Surrogate-model predictions

formula; theory; interfacial work of separation [J m⁻²]
P63/mmc zinc(0001)/Cmcm SrSn(010); estimated r²SCAN+rVV10; 1.18